A fitted model's guesses for materials that may not exist.

When Mn3S2Se2 (C2/m) is calculated with ML-DFT-r2SCAN, the ρλ along the worst axis is 79 ×10⁻¹⁶ Ω m².
When Te2Al6O (I4/mmm) is calculated with ML-DFT-r2SCAN, the ρλ along the worst axis is 45.0 ×10⁻¹⁶ Ω m².
When FeCoPt4W3 (P42/nnm) is calculated with ML-DFT-r2SCAN, the ρλ along the worst axis is 36.9 ×10⁻¹⁶ Ω m².
We ran ML-DFT-r2SCAN on YbY2Al3Ni5 (Cm) and found that its ρλ along the worst axis is 25.3 ×10⁻¹⁶ Ω m².
We ran ML-DFT-r2SCAN on Au2Co2LaY (P-3m1) and found that its ρλ along the worst axis is 48.9 ×10⁻¹⁶ Ω m².
We ran ML-DFT-r2SCAN on Fe5IrTi6 (Cmmm) and found that its ρλ along the worst axis is 16.0 ×10⁻¹⁶ Ω m².
When Co3N5F (P2/m) is calculated with ML-r2SCAN+U, the ρλ along the worst axis is 114 ×10⁻¹⁶ Ω m².
When RuSc2Si (Imm2) is calculated with ML-DFT-r2SCAN, the ρλ along the worst axis is 35.0 ×10⁻¹⁶ Ω m².
When Al2As3Au14Pd15Ti3 (P3) is calculated with ML-DFT-r2SCAN, the ρλ along the worst axis is 46.8 ×10⁻¹⁶ Ω m².
We ran ML-DFT-r2SCAN on Ag24AuIr8La2 (P2/m) and found that its ρλ along the worst axis is 32.2 ×10⁻¹⁶ Ω m².
When N5Ti4 (Fmmm) is calculated with ML-DFT-r2SCAN, the ρλ along the worst axis is 32.3 ×10⁻¹⁶ Ω m².
We ran ML-DFT-r2SCAN on Co5Ge (Cmmm) and found that its ρλ along the worst axis is 11.0 ×10⁻¹⁶ Ω m².
We ran ML-DFT-r2SCAN on Ge4K3Mg7 (C2/m) and found that its ρλ along the worst axis is 231 ×10⁻¹⁶ Ω m².
We ran ML-DFT-r2SCAN on Ca6N3Pd (P2_1/m) and found that its ρλ along the worst axis is 405 ×10⁻¹⁶ Ω m².
When MgTaAl7Ni16Os7 (P4/mmm) is calculated with ML-DFT-r2SCAN, the ρλ along the worst axis is 32.0 ×10⁻¹⁶ Ω m².
When BaBiNi2Sb (P2_1/m) is calculated with ML-r2SCAN+rVV10, the ρλ along the worst axis is 44.7 ×10⁻¹⁶ Ω m².
We ran ML-DFT-r2SCAN on Hf5Ru6Ga (Immm) and found that its ρλ along the worst axis is 27.9 ×10⁻¹⁶ Ω m².
When InIr8Se2 (C2/m) is calculated with ML-DFT-r2SCAN, the ρλ along the worst axis is 37.1 ×10⁻¹⁶ Ω m².
We ran ML-DFT-r2SCAN on Ag4InZn3 (P4/mmm) and found that its ρλ along the worst axis is 10.7 ×10⁻¹⁶ Ω m².
We ran ML-DFT-r2SCAN on V4CoIr5 (R3) and found that its ρλ along the worst axis is 23.9 ×10⁻¹⁶ Ω m².
When SrAsAl (P4/nmm) is calculated with ML-DFT-r2SCAN, the ρλ along the worst axis is 200 ×10⁻¹⁶ Ω m².
When Au2Cu3Zn8 (Cmmm) is calculated with ML-DFT-r2SCAN, the ρλ along the worst axis is 12.7 ×10⁻¹⁶ Ω m².
When CaCo6Ga5 (Cmmm) is calculated with ML-DFT-r2SCAN, the ρλ along the worst axis is 37.1 ×10⁻¹⁶ Ω m².
We ran ML-DFT-r2SCAN on IrLu2Ni6Zn17 (P-62m) and found that its ρλ along the worst axis is 20.1 ×10⁻¹⁶ Ω m².
We ran ML-DFT-r2SCAN on AlC2Zn5 (Pbam) and found that its ρλ along the worst axis is 46.1 ×10⁻¹⁶ Ω m².
When Cr2Ga4O (I4/mmm) is calculated with ML-DFT-r2SCAN, the ρλ along the worst axis is 40.3 ×10⁻¹⁶ Ω m².
We ran ML-r2SCAN+rVV10 on Bi3Sc2Se10Ta5 (P1) and found that its ρλ along the worst axis is 213 ×10⁻¹⁶ Ω m².
When Fe4La2SiZn3 (P3) is calculated with ML-DFT-r2SCAN, the ρλ along the worst axis is 47.1 ×10⁻¹⁶ Ω m².
We ran ML-DFT-r2SCAN on Ca2Ti5Cu3Ge7Ir (P-4m2) and found that its ρλ along the worst axis is 86 ×10⁻¹⁶ Ω m².
We ran ML-DFT-r2SCAN on CuHf2Zr (P4/mmm) and found that its ρλ along the worst axis is 23.2 ×10⁻¹⁶ Ω m².
We ran ML-DFT-r2SCAN on Ga10SnZn2 (Fmmm) and found that its ρλ along the worst axis is 10.7 ×10⁻¹⁶ Ω m².
When AgAl3La3 (C2/m) is calculated with ML-DFT-r2SCAN, the ρλ along the worst axis is 47.4 ×10⁻¹⁶ Ω m².